Properties predicted by machine learning for possibly hypothetical materials (not calculations).

formula  method  specific interfacial energy [J/m2]
Ni4B3 in contact with CdS(10-10)  ML-r²SCAN  1.37